According to ML-r2SCAN, amorphous SiO2/HfO2 with an oxide layer of 75% Nb and 25% U (remark: a learned potential made the glass; this method failed a lab check; the HfO2 is largely crystalline) has a shift in threshold voltage of -0.26 V.
At the ML-r2SCAN level, an amorphous SiO2/HfO2 gate stack with 75% Pr–25% Ca oxide dipole layer (remark: a learned potential made the glass; this method failed a lab check; the HfO2 is largely crystalline) shows a shift in threshold voltage of -0.72 V.
According to ML-r2SCAN, an amorphous SiO2/HfO2 gate stack with 75% Po–25% Zr oxide dipole layer (remark: a learned potential made the glass; this method failed a lab check; the HfO2 is largely crystalline) has a shift in threshold voltage of -0.78 V.
According to ML-r2SCAN, an amorphous SiO2/HfO2 gate stack with 75% La–25% Te oxide dipole layer (remark: a learned potential made the glass; this method failed a lab check; the HfO2 is largely crystalline) has a shift in threshold voltage of -0.62 V.
According to ML-r2SCAN, an amorphous SiO2/HfO2 gate stack with 75% Cs–25% Mg oxide dipole layer (remark: a learned potential made the glass; this method failed a lab check; the HfO2 is largely crystalline) has a shift in threshold voltage of -1.87 V.
According to ML-r2SCAN, an amorphous SiO2/HfO2 gate stack with 75% Lu–25% Pm oxide dipole layer (remark: a learned potential made the glass; this method failed a lab check; the HfO2 is largely crystalline) has a shift in threshold voltage of -0.31 V.
According to ML-r2SCAN, an amorphous SiO2/HfO2 gate stack with PoO_x dipole layer (remark: a learned potential made the glass; this method failed a lab check; the HfO2 is largely crystalline) has a shift in threshold voltage of -0.84 V.
At the ML-r2SCAN level, an amorphous SiO2/HfO2 gate stack with 50% Bi–50% W oxide dipole layer (remark: a learned potential made the glass; this method failed a lab check; the HfO2 is largely crystalline) shows a shift in threshold voltage of -0.48 V.
According to ML-r2SCAN, an amorphous SiO2/HfO2 gate stack with 50% Po–50% Sr oxide dipole layer (remark: a learned potential made the glass; this method failed a lab check; the HfO2 is largely crystalline) has a shift in threshold voltage of -1.09 V.
According to ML-r2SCAN, amorphous SiO2/HfO2 with an oxide layer of 50% Th and 50% Ca (remark: a learned potential made the glass; this method failed a lab check; the HfO2 is largely crystalline) has a shift in threshold voltage of -0.65 V.
At the ML-r2SCAN level, an amorphous SiO2/HfO2 gate stack with 50% La–50% Sc oxide dipole layer (remark: a learned potential made the glass; this method failed a lab check; the HfO2 is largely crystalline) shows a shift in threshold voltage of -0.42 V.
According to ML-r2SCAN, an amorphous SiO2/HfO2 gate stack with 75% Po–25% Ga oxide dipole layer (remark: a learned potential made the glass; this method failed a lab check; the HfO2 is largely crystalline) has a shift in threshold voltage of -0.72 V.
According to ML-r2SCAN, amorphous SiO2/HfO2 with an oxide layer of 75% Nb and 25% Nd (remark: a learned potential made the glass; this method failed a lab check; the HfO2 is largely crystalline) has a shift in threshold voltage of -0.24 V.
According to ML-r2SCAN, an amorphous SiO2/HfO2 gate stack with 75% Eu–25% Rb oxide dipole layer (remark: a learned potential made the glass; this method failed a lab check; the HfO2 is largely crystalline) has a shift in threshold voltage of -0.85 V.
At the ML-r2SCAN level, an amorphous SiO2/HfO2 gate stack with 75% Ti–25% Ce oxide dipole layer (remark: a learned potential made the glass; this method failed a lab check; the HfO2 is largely crystalline) shows a shift in threshold voltage of -0.30 V.
At the ML-r2SCAN level, an amorphous SiO2/HfO2 gate stack with 75% Al–25% Ge oxide dipole layer (remark: a learned potential made the glass; this method failed a lab check; the HfO2 is largely crystalline) shows a shift in threshold voltage of 0.18 V.
According to ML-r2SCAN, amorphous SiO2/HfO2 with an oxide layer of 75% Tm and 25% Ga (remark: a learned potential made the glass; this method failed a lab check; the HfO2 is largely crystalline) has a shift in threshold voltage of -0.18 V.
According to ML-r2SCAN, amorphous SiO2/HfO2 with an oxide layer of 75% Li and 25% Ge (remark: a learned potential made the glass; this method failed a lab check; the HfO2 is largely crystalline) has a shift in threshold voltage of -0.71 V.
At the ML-r2SCAN level, amorphous SiO2/HfO2 with an oxide layer of 75% Al and 25% Mg (remark: a learned potential made the glass; this method failed a lab check; the HfO2 is largely crystalline) shows a shift in threshold voltage of 0.01 V.
According to ML-r2SCAN, an amorphous SiO2/HfO2 gate stack with 75% Ca–25% Mo oxide dipole layer (remark: a learned potential made the glass; this method failed a lab check; the HfO2 is largely crystalline) has a shift in threshold voltage of -0.67 V.
At the ML-r2SCAN level, an amorphous SiO2/HfO2 gate stack with 50% V–50% Dy oxide dipole layer (remark: a learned potential made the glass; this method failed a lab check; the HfO2 is largely crystalline) shows a shift in threshold voltage of -0.22 V.
At the ML-r2SCAN level, an amorphous SiO2/HfO2 gate stack with 75% Cs–25% Gd oxide dipole layer (remark: a learned potential made the glass; this method failed a lab check; the HfO2 is largely crystalline) shows a shift in threshold voltage of -1.77 V.
At the ML-r2SCAN level, an amorphous SiO2/HfO2 gate stack with 50% Sc–50% Nd oxide dipole layer (remark: a learned potential made the glass; this method failed a lab check; the HfO2 is largely crystalline) shows a shift in threshold voltage of -0.38 V.
At the ML-r2SCAN level, an amorphous SiO2/HfO2 gate stack with 75% Ga–25% Na oxide dipole layer (remark: a learned potential made the glass; this method failed a lab check; the HfO2 is largely crystalline) shows a shift in threshold voltage of -0.48 V.